Ti$_2$N in contact with In$_2$AsP(001) by ML-r2SCAN with HSE06 band edges (remark: this method failed a lab check) -> n-type Schottky barrier height -0.05 eV
V$_3$Pt in contact with 4H-SiC(000-1) by ML-r2SCAN with HSE06 band edges (remark: this method failed a lab check) -> n-type Schottky barrier height 1.24 eV
Ir2Si on AlP(110) by ML-r2SCAN with HSE06 band edges (remark: this method failed a lab check) -> n-type Schottky barrier height 0.77 eV
CuAl2 on c-BN(110) by ML-r2SCAN with HSE06 band edges (remark: this method failed a lab check) -> n-type Schottky barrier height 2.60 eV
Ni$_2$P in contact with Si(110) by ML-r2SCAN with HSE06 band edges (remark: this method failed a lab check) -> n-type Schottky barrier height 0.55 eV
MgEr in contact with AlGaN$_2$(10-10) by ML-r2SCAN with HSE06 band edges (remark: this method failed a lab check; 4f levels left out) -> n-type Schottky barrier height 1.61 eV
PdCu in contact with AlAs(001) by ML-r2SCAN with HSE06 band edges (remark: this method failed a lab check) -> n-type Schottky barrier height 0.95 eV
YCu$_2$ in contact with GaN(000-1) by ML-r2SCAN with HSE06 band edges (remark: this method failed a lab check) -> n-type Schottky barrier height 0.71 eV